ML estimates for possibly hypothetical materials (not simulated directly).

formula, method, result
Fm-3m Li3Sb(110) on Cmc21 K2S3(100), ML-r2SCAN+rVV10, interfacial dipole shift 0.08 eV
tetragonal strontium orthotitanate (001)/tetragonal AlInP2(100) [zincblende (110)], ML-r2SCAN+rVV10 with HSE06 band edges, conduction band offset of the film with respect to the substrate -0.96 eV